| Compound | Method | Remark | Young's modulus E [GPa] |
|---|---|---|---|
| a-W91Ti9 | ML-r²SCAN | a learned potential made the glass; the modulus is about 15% above a fully relaxed glass's | 217 |
| amorphous Si61B23P16 oxide | ML-r2SCAN+rVV10 | a learned potential made the glass | 51.6 |
| amorphous Ti27Te73 | ML-r2SCAN+rVV10 | a learned potential made the glass | 27.2 |
| melt-quenched amorphous Ge0.96Al0.04O1.161N0.546 | ML-r2SCAN+rVV10 | a learned potential made the glass | 81 |